Machine-learning estimates for materials that may not exist (not calculations):

Crystal	Functional	Energy per unit area to separate the interface into unrelaxed slabs [J/m^2]
1L MoSi$_2$N$_4$ on a Pb(110) electrode	ML-r²SCAN+rVV10	0.3
1L ZrNCl on a ZrSiS electrode	ML-r²SCAN+rVV10	0.2
1L SnSe$_2$ on a Nb(110) electrode	ML-r²SCAN+rVV10	6.9
monolayer WSe2 on Fe(110)	ML-r²SCAN+rVV10	1.2
1L HfSe$_2$ on a Td-WTe$_2$ electrode	ML-r²SCAN+rVV10	0.3
1L MoS$_2$ on a Cd(0001) electrode	ML-r²SCAN+rVV10	0.5
1L WSe$_2$ on a Zr(10$\bar{1}$0) electrode	ML-r²SCAN+rVV10	1.7
monolayer GaS on NiSi2(110)	ML-r²SCAN+rVV10	0.3
1L MoSe$_2$ on a TaSe$_2$ electrode	ML-r²SCAN+rVV10	0.3
monolayer MoS2 on PtTe2	ML-r²SCAN+rVV10	0.3
1L PtS$_2$ on an IrTe$_2$ electrode	ML-r²SCAN+rVV10	0.3
1L SnO on a Ti(0001) electrode	ML-r²SCAN+rVV10	1.7